Surrogate-model predictions

compound & theory & remark & work of separation W$_{sep}$ [J m⁻²] \\
\hline
cubic TiRu (100) on monoclinic Cu$_2$GeSe$_3$ (010) & ML-predicted r2SCAN+rVV10 & this method failed a lab check: work of separation & 3.19 \\
hexagonal MoC (10$\bar{1}$0) on tetragonal Ni$_2$B (101) & ML-predicted r2SCAN+rVV10 & - & 4.54 \\